Estimates for ideal, clean interfaces

We ran estimated r2SCAN+rVV10 on CoSi(100) deposited on SnS₂(0001) (remark: this method failed a lab check: work of separation) and found that its work of separation is 1.01 J/m².